CaHgSe2 [P3m1] was studied in ML-r2SCAN, where its ion-clamped dielectric constant (r²SCAN) equals 7.22.